Surrogate-model predictions

sapphire (alumina), Mg_Al-Mg_Al associate; ML-estimated HSE (remark: shallow levels aren't counted); (+1/0) donor level below the conduction band 7.78 eV